A fitted model's guesses for known or invented materials.

Calculations on orthorhombic Cu2SnTe3(010) deposited on cubic TiNiSn(110) with ML-r²SCAN+rVV10 (remark: this method failed a lab check) yield a work of separation per unit area of 2.1 J/m2. With ML-r²SCAN+rVV10, we obtain for trigonal CaMg2Sb2(0001) deposited on cubic Ir3Ge7(110) (remark: this method failed a lab check) a work of separation per unit area of 1.4 J/m2. With ML-r²SCAN+rVV10, we obtain for fcc Cu(110) deposited on face-centered cubic Au(111) (remark: this method failed a lab check) a work of separation per unit area of 2.8 J/m2. Calculations on cubic YSe(100) deposited on cubic GaN(110), fit 2 with ML-r²SCAN+rVV10 (remark: this method failed a lab check) yield a work of separation per unit area of 1.6 J/m2. With ML-r²SCAN+rVV10, we obtain for tetragonal Hf5Te4(110) deposited on orthorhombic La3TaO7(110) (remark: this method failed a lab check) a work of separation per unit area of 1.1 J/m2. Calculations on cubic Co2MnSi(111) deposited on face-centered cubic Pd(100) with ML-r²SCAN+rVV10 (remark: this method failed a lab check) yield a work of separation per unit area of 4.6 J/m2. Calculations on P21/m HfTe3(001) on P63/mmc Li3As(10-10) with ML-r²SCAN+rVV10 (remark: this method failed a lab check) yield a work of separation per unit area of 0.5 J/m2. With ML-r²SCAN+rVV10, we obtain for rhombohedral SrCN2(01-12) deposited on InSe(0001) [P-6m2] (remark: this method failed a lab check) a work of separation per unit area of 0.3 J/m2. Calculations on F-43m BAs(111)A on I-42m Cu2ZnGeSe4(101) with ML-r²SCAN+rVV10 (remark: this method failed a lab check) yield a work of separation per unit area of 1.6 J/m2. With ML-r²SCAN+rVV10, we obtain for monoclinic HfSe3(001) deposited on cubic Si(110), fit 2 (remark: this method failed a lab check) a work of separation per unit area of 0.8 J/m2. With ML-r²SCAN+rVV10, we obtain for R-3m Y2C(10-14) on C2/c LiTa3O8(010) (remark: this method failed a lab check) a work of separation per unit area of 2.3 J/m2. Calculations on tetragonal Ta2Si(101) deposited on ReO3-type ScF3(100) with ML-r²SCAN+rVV10 (remark: this method failed a lab check) yield a work of separation per unit area of 1.0 J/m2. Calculations on P213 CoSi(100) on P63/mmc NiSb(10-11) with ML-r²SCAN+rVV10 (remark: this method failed a lab check) yield a work of separation per unit area of 2.8 J/m2. With ML-r²SCAN+rVV10, we obtain for orthorhombic AuSn4(010) deposited on hexagonal AlN(10-10) (remark: this method failed a lab check) a work of separation per unit area of 1.3 J/m2. With ML-r²SCAN+rVV10, we obtain for I-42m Cu2CdSnS4(001) on Im-3m V(110) (remark: this method failed a lab check) a work of separation per unit area of 3.3 J/m2. Calculations on trigonal Te(10-10) deposited on cubic ZnGa2O4(111) with ML-r²SCAN+rVV10 (remark: this method failed a lab check) yield a work of separation per unit area of 1.3 J/m2.